A fitted model's guesses for materials that may not exist (not calculations)

We ran ML-r2SCAN+rVV10 on the interchange of one Ga atom and one Se atom in Ga4Se3 (Pnnm, no. 58) (charge: 0) and found that its energy to exchange two nearby atoms is 2.15 eV. We ran ML-r2SCAN+rVV10 on amorphous germanium-arsenic-tellurium-selenium (16 at.% Ge, 8 at.% As, 23 at.% Te and 53 at.% Se) (remark: a learned potential made the glass) and found that its Young's modulus is 15.2 GPa. We ran ML-r2SCAN+rVV10 on the thortveitite-type Sc2Si2O7(110)/RuAl(110) interface (remark: this method failed a lab check) and found that its work of separation is 1.03 J/m². When a-La0.9P0.1O1.6 on a GaN substrate is calculated with ML-r2SCAN with hybrid band edges (remark: a learned potential made the glass; this method failed a lab check), the electron barrier is 2.06 eV.